Estimated by a model fitted to DFT

Q: What does surrogate r2SCAN give for the Cd interstitial, q = +1 in α-quartz SiO2?
A: The migration barrier is 0.16 eV.

Q: What does surrogate r2SCAN give for mobile interstitial Mo [+1] in GeO2 (P42/mnm) (rutile)?
A: The activation energy for migration is 1.48 eV.

Task: estimate the estimated HSE06 result for the interstitial I atom in charge state +3 in rutile TiO2.
Answer: rate-limiting migration barrier 1.43 eV

Q: What does ML-predicted HSE06 give for Ru(i)(+2) in C (Fd-3m) (diamond-cubic)?
A: The kinetic barrier to long-range diffusion is 3.84 eV.